Machine-learning estimates, not calculations

Task: estimate the surrogate r2SCAN+rVV10 result for iron(110) [Im-3m] on a 6H silicon carbide (0001)A substrate (remark: this method failed a lab check: work of separation).
Answer: work of separation 3.05 J/m²

Task: estimate the surrogate r2SCAN+rVV10 result for Nb2Se3(10-1) [P21/m] on a lanthanum scandate (001) [Pnma] substrate (remark: this method failed a lab check: work of separation).
Answer: work of separation 0.92 J/m²

Q: What does surrogate r2SCAN+rVV10 give for Sr(001) on Ta2C(01−11) (anti-CdI2 structure) (remark: this method has passed no lab check, and failed one on pairs that react)?
A: The work of separation is 1.64 J/m².

Task: estimate the surrogate r2SCAN+rVV10 result for hafnium digermanide (010) [Cmcm] on a calcium oxide (100) [Fm-3m] substrate (remark: this method failed a lab check: work of separation).
Answer: work of separation 0.87 J/m²

Task: estimate the surrogate r2SCAN+rVV10 result for barium zirconate (110) [Pm-3m] on a cadmium fluoride (110) [Fm-3m] substrate.
Answer: work of separation 1.64 J/m²

Q: What does surrogate r2SCAN+rVV10 give for BaO2H2(001) [P21/c] on a La2GeI2(0001) [R-3m] substrate?
A: The work of separation is 0.28 J/m².

Q: What does surrogate r2SCAN+rVV10 give for strontium(10-10) [P63/mmc] on a ruthenium dioxide (100) [P42/mnm] substrate?
A: The work of separation is 3.47 J/m².

Task: estimate the surrogate r2SCAN+rVV10 result for HfMo2(100) [Fd-3m] on a nickel subsulfide (10-11) [R32] substrate.
Answer: work of separation 3.56 J/m²